Cd3SbI3 (space group Pm) by ML-r2SCAN+rVV10 → estimated least direct gap 1.25 eV